Estimated by a model fitted to DFT

1. Si, titanium hopping between interstitial positions, q = +2: ML-r2SCAN migration barrier 1.52 eV
2. In2O3 (space group Ia-3), Ti migration by the interstitial mechanism, bixbyite, charge +3: ML-predicted r2SCAN migration barrier 1.48 eV
3. Y3Al5O12 (space group Ia-3d), In migration by the interstitial mechanism, garnet, charge +3: surrogate r2SCAN migration barrier 1.05 eV
4. zinc-blende GaP (space group F-43m), interstitial Cl next to interstitial H: ML-estimated HSE06 E_bind (neutral pair from neutral constituents, positive if bound) 1.8 eV